At the ML-DD-r2SCANH with spin-orbit coupling level, BaBi2Br6 (No. 162) shows a predicted band gap of 2.68 eV.